A fitted model's guesses for materials that may not exist:

| compound | symmetry | system | functional | remark | result |
|---|---|---|---|---|---|
| WS₂ | P6₃/mmc | vanadium substituting for W, optimal growth conditions for forming the defect | ML-r²SCAN+rVV10 with HSE06 band edges | further charges may be stable | formation energy with Fermi level at valence band top (charge 0) 0.27 eV |
| YAuSe₂ | Ama2 | - | ML-r²SCAN | - | volume 24.0 Å³ per atom |
| Nb3V2Cr9Si7B6 | Pmm2 | - | ML-r²SCAN | - | vibrational free energy (100 K) 65.6 meV/atom |
| SrSn₄ | Cmcm | - | ML-r²SCAN | - | universal anisotropy index 0.82 |
| Ni₃Te₂Se₆ | R3̄ | - | ML-r²SCAN | - | interband ε2 (2 eV) 16.8 |
| SrTi₂Ge₂ | I4/mmm | - | ML-r²SCAN | - | elastic constant (C33) 120 GPa |
| Ag2ZnO4 | Fddd | - | ML-r²SCAN | - | vibrational free energy (298 K) 26 meV/atom |
| Ta₃V | Pm3̄n | - | ML-r²SCAN | - | size of the spin polarisation at Fermi level 0.0 % |
| BaSr₂V₂O₈ | P2₁/m | at T = 300 K | ML-r²SCAN | - | lattice thermal diffusivity 0.50 mm²/s |
| MgZn₂(BO₃)₂ | P2/c | at T = 300 K | ML-r²SCAN | - | lattice thermal conductivity 5.0 W/(m K) |
| CaAlB3O7 | Cmme | - | ML-r²SCAN | - | vibrational free energy (200 K) 109.0 meV/atom |
| CsUHgTe₉ | P6₃/mmc | - | ML-r²SCAN | - | longitudinal sound speed 2.17 km/s |
| BaSrTiCuPd12 | P4/mmm | - | ML-r²SCAN | - | resistivity times mean free path along worst axis 23.3 ×10⁻¹⁶ Ω m² |
| LiZrGa₁₄Ge₅ | R3̄m | - | ML-r²SCAN | - | cohesive energy with spin-orbit coupling 3.15 eV/atom |
| Ba₂LaCu₂F₁₁ | P3₂ | - | ML-HSE06 | - | estimated least direct gap 5.23 eV |
| RbPO2F2 | Pnma | - | ML-r²SCAN | - | mean sound speed 1.68 km/s |